Surrogate-model predictions

surrogate r2SCAN+rVV10 predicts that a TiRu(100)/mercuric fluoride (110) stack (remark: this method failed a lab check: work of separation) has a work of separation of 5.27 J m⁻².
surrogate r2SCAN+rVV10 predicts that Pm-3m YbIn(111) on Fd-3m LuRh2(111) has a work of separation of 3.39 J m⁻².
surrogate r2SCAN+rVV10 predicts that a ruthenium dioxide (100)/iridium(110) stack has a work of separation of 2.9 J m⁻².
surrogate r2SCAN+rVV10 predicts that a Ba2ZrO4(001)/cubic hafnium oxide (111) stack has a work of separation of 0.61 J m⁻².
surrogate r2SCAN+rVV10 predicts that an α-W(110)/chromium(110) stack has a work of separation of 4.6 J m⁻².
surrogate r2SCAN+rVV10 gives a radium(110)/Ir2Si(001) stack a work of separation of 2.59 J m⁻².
surrogate r2SCAN+rVV10 gives Ibam V6Si5(010) on I4/m XeIF7(001) (remark: this method failed a lab check: work of separation) a work of separation of 2.25 J m⁻².
surrogate r2SCAN+rVV10 gives a Hf2Te(001)/divanadium carbide (110) stack a work of separation of 2.3 J m⁻².
surrogate r2SCAN+rVV10 predicts that R-3m Sb(01-15) on Pm-3m ScPt(110) has a work of separation of 1.42 J m⁻².
surrogate r2SCAN+rVV10 gives a diplatinum silicide (100)/terbium oxytelluride (103) stack (remark: this method failed a lab check: work of separation) a work of separation of 1.42 J m⁻².
surrogate r2SCAN+rVV10 predicts that a fcc cobalt(100)/molybdenum digermanide (100) stack has a work of separation of 3.35 J m⁻².
surrogate r2SCAN+rVV10 predicts that Fm-3m LaMg3(100) on Pnma Ca2Si(001) (remark: this method failed a lab check: work of separation) has a work of separation of 1.25 J m⁻².
surrogate r2SCAN+rVV10 gives a boron(01-12)/thallium hexachloroplatinate (100) stack a work of separation of 1.12 J m⁻².
surrogate r2SCAN+rVV10 predicts that tungsten disilicide (110) (molybdenum disilicide structure) covered by calcium(001) (remark: this method has passed no lab check, and failed one on pairs that react) has a work of separation of 2.13 J m⁻².
surrogate r2SCAN+rVV10 predicts that a ThRh3(100)/nickel monosilicide (011) stack has a work of separation of 4.97 J m⁻².
surrogate r2SCAN+rVV10 predicts that palladium monosilicide (011) (MnP structure) covered by CuZn(110) (remark: this method has passed no lab check, and failed one on pairs that react) has a work of separation of 2.32 J m⁻².
surrogate r2SCAN+rVV10 predicts that I4/m Nb5Se4(110) on Im-3m W(110) has a work of separation of 2.51 J m⁻².
surrogate r2SCAN+rVV10 predicts that a MgAu(110)/lanthanum scandate (100) stack (remark: this method failed a lab check: work of separation) has a work of separation of 1.28 J m⁻².
surrogate r2SCAN+rVV10 gives P-6m2 LiPd(0001) on P6/mmm ScB2(11-20) a work of separation of 3.46 J m⁻².
surrogate r2SCAN+rVV10 predicts that titanium disilicide (001) (C49 structure) covered by aluminum(111) (remark: this method has passed no lab check, and failed one on pairs that react) has a work of separation of 2.08 J m⁻².
surrogate r2SCAN+rVV10 predicts that Pt(111) on ZrSi(111) (FeB structure) (remark: this method has passed no lab check, and failed one on pairs that react) has a work of separation of 4.56 J m⁻².
surrogate r2SCAN+rVV10 gives a dysprosium dihydride (111)/rubidium sulfide (110) stack (remark: this method failed a lab check: work of separation) a work of separation of 0.5 J m⁻².
surrogate r2SCAN+rVV10 gives a lithium(110)/tetragonal germanium dioxide (110) stack (remark: this method failed a lab check: work of separation) a work of separation of 2.36 J m⁻².
surrogate r2SCAN+rVV10 predicts that a MgCu2(100)/Ta3Al2C(100) stack has a work of separation of 3.59 J m⁻².
surrogate r2SCAN+rVV10 gives a molybdenum monocarbide (10-10)/tantalum diarsenide (10-1) stack a work of separation of 1.97 J m⁻².
surrogate r2SCAN+rVV10 gives an α-W(110)/arsenic triselenide (010) stack (remark: this method failed a lab check: work of separation) a work of separation of 2.38 J m⁻².
surrogate r2SCAN+rVV10 gives a silver subfluoride (01-11)/KErS2(10-14) stack (remark: this method failed a lab check: work of separation) a work of separation of 0.9 J m⁻².
surrogate r2SCAN+rVV10 predicts that a ruthenium(10-10)/AlB2-type yttrium disilicide (10-11) stack has a work of separation of 3.94 J m⁻².
surrogate r2SCAN+rVV10 predicts that a zirconium digermanide (010)/copper(110) stack has a work of separation of 2.79 J m⁻².
surrogate r2SCAN+rVV10 predicts that a HfMo2(111)/molybdenum disilicide (001) stack has a work of separation of 4.73 J m⁻².
surrogate r2SCAN+rVV10 gives Pm-3m TiRu(100) on Pa-3 RuTe2(110) (remark: this method failed a lab check: work of separation) a work of separation of 3.39 J m⁻².
surrogate r2SCAN+rVV10 gives a gold(111)/cubic copper(I) iodide (100) stack (remark: this method failed a lab check: work of separation) a work of separation of 0.78 J m⁻².